Pb(111) on LiTaO3(11−20) (lithium niobate structure) by ML-r2SCAN+rVV10 with HSE06 band edges -> n-type barrier height 0.94 eV
SrO-terminated SrTiO3 (001) covered by Ta (110) by ML-r2SCAN+rVV10 with HSE06 band edges -> n-type barrier height -0.10 eV
AgMg(110) on CaCO3(10−14) (calcite structure) by ML-r2SCAN+rVV10 with HSE06 band edges -> n-type barrier height 2.60 eV
InTaO4 (−111) covered by Ag (001) by ML-r2SCAN+rVV10 with HSE06 band edges -> n-type barrier height 2.05 eV
Li2SiO3 (100) covered by Al3Sc (111) by ML-r2SCAN+rVV10 with HSE06 band edges -> n-type barrier height 2.68 eV
NiAl(110) on La2SiO5(100) (X1 oxyorthosilicate structure) by ML-r2SCAN+rVV10 with HSE06 band edges -> n-type barrier height 2.45 eV
Ni(111) on CaTiO3(100) (orthorhombic perovskite structure) by ML-r2SCAN+rVV10 with HSE06 band edges -> n-type barrier height 0.24 eV
BaO-terminated BaTiO3 (001) covered by Al3Sc (111) by ML-r2SCAN+rVV10 with HSE06 band edges -> n-type barrier height 0.27 eV